Estimates, from a fitted model

For each compound: ML-estimated band gap energy [electron volts]; ML-estimated melting point [kelvin]; ML-estimated average volume per atom [Å³]; ML-estimated Debye temperature θ_D [kelvin]; ML-estimated static dielectric constant
TiC₂(ON)₂ | 2.92, 710, 13.8, 335, 13.5
Sr₀.₈₇Ge₀.₁₃Se | 2.64, 1700, 29, 249, 11.6
RbTbSnS4 | 2.50, 1300, 28, 197, 10.8
Yb₀.₈₅Sc₀.₁₅CrO₃ | 2.40, 2300, 10.6, 527, 20.7
Hg2.82Cu0.18AsS4Br | 2.16, 800, 25, 165, 19.0
Cs₃Bi₂I₆Br₃ (P3̄m1) | 2.06, 860, 44, 111, 12.8
Zn5.2GaSn0.8O8 | 3.02, 1800, 11.8, 435, 9.5
MoI | 1.32, 1000, 28, 144, 12.2
Ga₂Ag₂SnSe₆ | 1.65, 1000, 25, 191, 11.0
Mg0.19Pb0.81S | 1.24, 1200, 25, 208, 89
Tl₂SeBr₆ | 2.04, 680, 31, 124, 14.0
ordered KSnI₀.₅Br₂.₅ | 2.38, 600, 35, 133, 17.2
Ta₂Co₂O₇ | 2.85, 2000, 11.2, 447, 20.0
Mn₀.₅₉Fe₀.₄₁CO₃ (R3̄c) | 3.69, 1200, 10.1, 500, 8.1
AgBiO₂ | 2.15, 1200, 17.5, 192, 18.5
La₃CuSnSe₇ | 1.76, 1500, 26, 220, 16.1